README: all listed values are machine-learned estimates of what the stated method would give and should not be cited as calculations or measurements. Some random noise has been added.

Estimated minimum segregation energy (interface minus semiconductor interior, at the most favourable site) for the Ca5Si3/Ge(001) heterointerface hosting the W_i defect (remark: an idealized interface) (ML-estimated r2SCAN meta-GGA): -2.92 eV.
If ML-estimated r2SCAN meta-GGA is used for P occupying one Si site at the boundary between SiGe(001) and a film of Ti5Si3 (Mn5Si3 type) (remark: an idealized interface), the resulting interfacial segregation energy (energy at the preferred interface site, taking the semiconductor interior as zero) is about -1.74 eV.
For an interstitial Mo atom at the boundary between Si(111) and a film of Hf5Si3 (remark: an idealized interface), ML-estimated r2SCAN meta-GGA gives the interface segregation energy (lowest-energy interface site minus semiconductor bulk site) as -3.15 eV.
For the segregation energy (negative when the best interface site is more stable than a site inside the semiconductor) for an interface between PtGe2 (CaCl2 type) and Si(110) containing a single B interstitial (remark: an idealized interface), the ML-estimated r2SCAN meta-GGA value is -3.76 eV.
At the ML-estimated r2SCAN meta-GGA level, the energy of segregation (dopant at the optimal interface site minus dopant in the semiconductor) for Be substituting for Si where La meets Si(111) (remark: an idealized interface) is -1.7 eV.
